Estimated by a model fitted to DFT

Q: What does ML-predicted HSE06 give for the Mo_Hf-Sc_Hf pair in monoclinic HfO2 (P21/c)?
A: The binding energy (positive if they attract) (Mo_Hf(-1) + Sc_Hf(-1) → Mo_Hf–Sc_Hf(-2)) is -0.19 eV.

Task: estimate the estimated HSE06 result for B on Si's site next to interstitial F in 3C-SiC (F-43m).
Answer: binding energy at E_F = the valence band's top 1.68 eV